Approximate values from a learned model for possibly hypothetical materials

Compound  Space group  Theory  Effective mass (holes) [m_e]
Zn₇CaP₄H₄F₄₀  P-1  ML-r2SCAN  10.5
ZnHgS₂  Pmc2₁  ML-r2SCAN  0.80
NbIrS₄  Cm  ML-r2SCAN+rVV10  1.25
C₁₃H₉ClOS  P2₁  ML-r2SCAN  7.9
Cd4OS3  P-43m  ML-r2SCAN  1.05
Cr₂InRbO₈  P-3m1  ML-r2SCAN  3.08
AlCaKF₆  Cm  ML-r2SCAN  16.6
Sn₁₃H₂₁RbO₄  P1  ML-r2SCAN+rVV10  1.63
BaPd2S3  P21/m  ML-r2SCAN+rVV10  1.51
UHICl  R3m  ML-r2SCAN+rVV10  19.8
TiAl₂Cd₃O₈  P-3m1  ML-r2SCAN  3.15
YbO₃H₃  P6₃/m  ML-r2SCAN  3.17
NaGeSiN₃  P2₁  ML-r2SCAN+rVV10  2.04
FeMoF6  Imma  ML-r2SCAN+U+rVV10  4.4
C₁₂H₄Br₄O₂  P2₁/c  ML-r2SCAN+rVV10  4.3
ScMoO4  C2/m  ML-r2SCAN  4.2